Estimates for ideal, clean interfaces

1. Pt₂B(0001) on AuBr(001): ML-predicted r2SCAN+rVV10 (remark: this method failed a lab check: work of separation) ideal work of separation 0.69 J m⁻²
2. Rh(001)/Ta₂O₅(111): ML-predicted r2SCAN+rVV10 (remark: this method failed a lab check: a work of adhesion's change between two substrates) ideal work of separation 1.4 J m⁻²
3. Mg(0001)/BaO-terminated BaZrO₃(001): ML-predicted r2SCAN+rVV10 (remark: this method failed a lab check: a work of adhesion's change between two substrates) ideal work of separation 0.6 J m⁻²
4. I4/mmm NbPd3(101) on Cc Cu2SiS3(010): ML-predicted r2SCAN+rVV10 (remark: this method failed a lab check: work of separation) ideal work of separation 2.55 J m⁻²
5. Ni₃B(010) on Ag₂SO₄(001): ML-predicted r2SCAN+rVV10 (remark: this method failed a lab check: work of separation) ideal work of separation 1.99 J m⁻²
6. LaPt₂(110) on MgO₂H₂(0001): ML-predicted r2SCAN+rVV10 (remark: this method failed a lab check: work of separation) ideal work of separation 1.12 J m⁻²
7. I41md NbP(001) on Pbcn V2C(111): ML-predicted r2SCAN+rVV10 ideal work of separation 4.74 J m⁻²
8. Ba(110)/N-terminated Ta₂N(−12−11): ML-predicted r2SCAN+rVV10 (remark: this method has passed no lab check, and failed one on pairs that react) ideal work of separation 1.75 J m⁻²
9. ZrB₁₂(100) on HfB₁₂(100): ML-predicted r2SCAN+rVV10 ideal work of separation 5.72 J m⁻²
10. ZnSnAs₂(110) on ScAlN₂(110) [wurtzite (10-10)]: ML-predicted r2SCAN+rVV10 ideal work of separation 1.1 J m⁻²
11. P21/m ZrTe3(001) on P63/mmc La(0001): ML-predicted r2SCAN+rVV10 ideal work of separation 2.01 J m⁻²
12. RbGeI₃(100) on Ba₂ZrO₄(001): ML-predicted r2SCAN+rVV10 ideal work of separation 0.54 J m⁻²